Surrogate-model predictions

| formula | method | remark | work of separation [J/m²] |
|---|---|---|---|
| Pm-3m TiRu(111) on Im-3m Cs(110) | ML-r2SCAN+rVV10 | - | 1.06 |
| SrRuO3(010) grown on AlP(111)B | ML-r2SCAN+rVV10 | this method failed a lab check: work of separation | 1.39 |
| P63mc CdSe(10-10) on P-3m1 MgAl2C2(10-11) | ML-r2SCAN+rVV10 | - | 0.67 |
| MoB(001) grown on NaRhO2(10-14) | ML-r2SCAN+rVV10 | this method failed a lab check: work of separation | 2.66 |